Machine-learning estimates for known or invented materials (not first-principles results).

Calculations on a neutral Bi vacancy in HoCoBi2 in Amm2 (Bi-rich) with ML-DFT (r2SCAN) yield a formation energy of 1.01 eV. With ML-DFT (r2SCAN), we obtain for Ge(110) contacted by HfMo2 an interface energy of 0.41 J/m². Calculations on Te in Ni at 900 K with ML-DFT (r2SCAN) yield a free energy of segregation to grain boundaries of -0.91 eV. Calculations on the interface between Lu3Sn and SiO2 with ML-DFT (r2SCAN) (remark: a learned potential made the glass; this method failed a lab check) yield an effective work function of 3.50 eV. With ML-DFT (r2SCAN), we obtain for a neutral Ge vacancy in Co14Ni2SnGe7 in C2/m (Ge-rich) a formation energy of 1.20 eV. Calculations on Ba3Ca2Sc in R-3m, no. 166 with ML-DFT (r2SCAN) yield a formation energy of 0.11 eV per atom. Calculations on SrCa4Co2N4 in P4/ncc, no. 130 with ML-DFT (r2SCAN) (remark: without LO-TO splitting) yield a highest zone-center phonon of 736 cm⁻¹. With ML-r2SCAN+rVV10, we obtain for the ThH2-type Pt2Si(112)–Ag(111) interface (remark: this method failed a lab check) a work of separation of 2.43 J/m². With ML-r2SCAN+rVV10, we obtain for La3InS6 in P21212, no. 18 (remark: without LO-TO splitting) a highest zone-center phonon of 350 cm⁻¹. Calculations on a film of Ni3Si(110) (Pm-3m) on In2Si2O7(110) (C2/m) with ML-r2SCAN+rVV10 with HSE06 band edges (remark: this method failed a lab check) yield an electron barrier of 0.96 eV. With ML-r2SCAN+rVV10, we obtain for the Y(0001)–1L PtS2 interface a unrelaxed work of separation of 4.60 J/m². With an ML model of a dielectric-dependent hybrid+SOC, we obtain for a PbHfO3/AgNbO3 heterostructure on a (001) SrTiO3 substrate (remark: this method failed a lab check) a hole barrier from the first layer into the second of 0.06 eV. With ML-r2SCAN+rVV10, we obtain for a film of Yb(110) (Fm-3m) on CaTi2O4(001) (Cmcm) (remark: this method failed a lab check) a work of separation of 2.05 J/m². Calculations on amorphous Ni-Te-Se (34 at.% Te and 27 at.% Se, balance Ni) with ML-r2SCAN+D3 (remark: a learned potential made the glass) yield a predicted gap without tail states of 1.43 eV. Calculations on amorphous aluminum lanthanum hafnium boron oxide (Al0.65La0.21Hf0.1B0.04O1.55) with ML-DFT (r2SCAN) (remark: a learned potential made the glass) yield a static dielectric constant of 13.0. Calculations on a film of VN(100) (Fm-3m) on In5Cl9(01-12) (R-3c) with ML-r2SCAN+rVV10 with HSE06 band edges (remark: this method failed a lab check) yield an electron barrier of 0.33 eV. Calculations on BaF3 in R-3c, no. 167 with ML-r2SCAN+rVV10 yield a predicted band gap of 1.22 eV. With ML-DFT (r2SCAN), we obtain for TlAsS3 in R3m, no. 160 an electronic permittivity of 9.4. With ML-DFT (r2SCAN), we obtain for CuCa2GaS4(2-1-13) surface in R-3, no. 148 a surface energy of 0.55 J/m². Calculations on amorphous Sb43As18Se28Te11 with ML-r2SCAN+rVV10 (remark: a learned potential made the glass) yield a Young's modulus of 23.7 GPa. Calculations on GaSb(001) contacted by Hf3Si2 with ML-DFT (r2SCAN) yield an interface energy of 0.81 J/m². Calculations on F-43m ZnS(110) on F-43m CdSe(100) with ML-r2SCAN+rVV10 with HSE06 band edges yield a valence offset (film less substrate) of -0.63 eV. With an ML model of a learned potential, we obtain for amorphous silicon lanthanum aluminum oxide (Si0.72La0.21Al0.07O1.86) a density of 3.14 g/cm³. Calculations on Rb2SrSnTe4 in I-42m, no. 121 with ML-hybrid DFT (HSE06) yield an electronic permittivity of 5.50.